Surrogate-model predictions

formula; system; method; remark; result
monoclinic HfO2; nearest-neighbour configuration of an interstitial Cu atom and Nb substituting for Hf; estimated HSE06; shallow levels aren't counted; transition level above valence band (+3/+2) 2.08 eV
alpha-Al2O3; S occupying one O site immediately neighbouring one Be atom in place of a host Al atom; ML-predicted HSE06; shallow levels aren't counted; thermodynamic charge transition level (+5/+3) from the valence band 0.41 eV